Machine-learning estimates, not calculations

With ML-estimated HSE06 hybrid DFT, we obtain for a Ni–Si defect pair (Ni_i–Si_i) in diamond cubic silicon [No. 227] a binding energy (positive if bound) for Fermi energy at the valence band edge of 0.45 eV.

Calculations on an As–La defect pair (As_Ti–La_Ti) in anatase titanium dioxide [No. 141] with ML-HSE06 hybrid DFT (remark: shallow levels aren't counted) yield a double donor level (+2/+1) below E_c of 2.78 eV.

Calculations on a C–Na defect pair (C_O–Na_Sn) in tetragonal rutile tin dioxide with ML-HSE06 hybrid DFT yield a binding energy (positive if bound) for (C_O–Na_Sn)⁺⁵ formed from C_O⁺⁶ + Na_Sn⁻¹ of 5.88 eV.

With ML-estimated r2SCAN meta-GGA, we obtain for diffusion of interstitial S in zirconia (ZrO2) [No. 137] (tetragonal, charge state 0) a migration barrier of 0.92 eV.

Calculations on a Ga–Te defect pair (Ga_O–Te_O) in ordered Hf0.5Zr0.5O2 [No. 7] (ordered alloy structure) with ML-predicted HSE06 hybrid DFT yield a binding energy (positive if bound) for Fermi level at the host's own trapped hole's level of -3.58 eV.

With ML-predicted r2SCAN meta-GGA, we obtain for the Cl–vacancy pair moving on the O sublattice in beryllium oxide (BeO) [No. 186] (wurtzite, charge state +3) a migration barrier of 3.57 eV.

Calculations on Mg substituting for Si neighboring the vanadium interstitial in zinc-blende Si0.5Ge0.5 (ordered alloy structure) with ML-HSE06 hybrid DFT yield a binding energy (positive if bound) for neutral pair from neutral constituents of 2.26 eV.

Calculations on the La–vacancy pair moving on the Ga sublattice in gallium oxide (Ga2O3) [No. 12] (β-phase, charge state -3) with ML-r2SCAN meta-GGA yield a migration barrier of 2.28 eV.